# Properties predicted by machine learning for materials that may not exist

Formula, Symmetry, System, Functional, Remark, (1+/0) charge transition level above the VBM [eV]
monoclinic WO₈P₂, "C2/m, monoclinic", Nb_W defect, ML-DD-RSH-CAM, further charges may be stable, 1.6